{"compound": "SrMg₇Zn₅₆O₆₄", "space_group": "Cm", "method": "ML-HSE06", "low-frequency dielectric constant": 8.7}
{"compound": "Na₃MnCl₅", "space_group": "I4/mcm", "method": "ML-r2SCAN+U+rVV10 and HSE06", "low-frequency dielectric constant": 8.0}
{"compound": "Ca₃FeSi₂O₈", "space_group": "Pmc2₁", "method": "ML-r2SCAN+U, with PBEsol+U's ε∞", "low-frequency dielectric constant": 9.6}
{"compound": "TmH₁₆WC₅N₁₉", "space_group": "P2₁/c", "method": "ML-r²SCAN", "low-frequency dielectric constant": 5.62}
{"compound": "lanthanum(III) sulfide", "space_group": "Cmc2₁", "method": "ML-HSEsol", "low-frequency dielectric constant": 18.4}
{"compound": "NiTi₄(AsO₄)₆", "space_group": "R3̄", "method": "ML-r2SCAN+U and HSE06", "low-frequency dielectric constant": 12.8}
{"compound": "Sr3ZnSi5O14", "space_group": "P321", "method": "ML-r²SCAN", "low-frequency dielectric constant": 8.9}
{"compound": "Sb4O7", "space_group": "P-1", "method": "ML-r2SCANh", "low-frequency dielectric constant": 23.6}
{"compound": "barium manganite", "space_group": "P6₃cm", "method": "ML-r2SCAN+U and HSE06", "low-frequency dielectric constant": 19.0}
{"compound": "Sr₃TbBiO₆", "space_group": "R3̄c", "method": "ML-r²SCAN", "low-frequency dielectric constant": 24.1}
{"compound": "MgGe2B12", "space_group": "C2/m", "method": "ML-r²SCAN", "low-frequency dielectric constant": 11.9}
{"compound": "MnScTeO₆", "space_group": "Pc", "method": "ML-r2SCAN+U and HSE06", "low-frequency dielectric constant": 14.8}
{"compound": "MgIn₆Al₅Nb₃O₂₄", "space_group": "Cm", "method": "ML-r2SCANh", "low-frequency dielectric constant": 22.3}
{"compound": "Pb₂ScRuO₆", "space_group": "C2/m", "method": "ML-r²SCAN", "low-frequency dielectric constant": 74}
{"compound": "RaAl₂Si₂O₈", "space_group": "P2₁/c", "method": "ML-r²SCAN", "low-frequency dielectric constant": 6.6}
{"compound": "ordered Cu₂Ge₀.₂₅Si₀.₇₅O₄", "space_group": "C222", "method": "ML-r2SCAN+U and HSE06", "low-frequency dielectric constant": 7.7}
{"compound": "ordered Ba₀.₇₅Sr₀.₂₅Si₂O₂N₂", "space_group": "P1", "method": "ML-r²SCAN", "low-frequency dielectric constant": 11.1}
{"compound": "La14Al7In7Bi2O45", "space_group": "P63mc", "method": "ML-r²SCAN", "low-frequency dielectric constant": 23.7}
{"compound": "KZnAlTe3", "space_group": "Cc", "method": "ML-r²SCAN", "low-frequency dielectric constant": 9.9}
{"compound": "K₅Mn₂Cr₃Os₅O₃₀", "space_group": "P312", "method": "ML-r2SCANh", "low-frequency dielectric constant": 10.8}
{"compound": "ordered K₁.₅Rb₁.₅Cu₇O₅", "space_group": "P2₁", "method": "ML-r2SCAN+U and HSE06", "low-frequency dielectric constant": 6.9}
{"compound": "LiIn₂S₃Br", "space_group": "R3̄m", "method": "ML-r2SCAN+rVV10", "low-frequency dielectric constant": 11.6}
{"compound": "Pr6Ti2Be6SiO21", "space_group": "Cc", "method": "ML-r²SCAN", "low-frequency dielectric constant": 20.4}
{"compound": "ScCd₂InS₄", "space_group": "P3̄m1", "method": "ML-r²SCAN", "low-frequency dielectric constant": 36.1}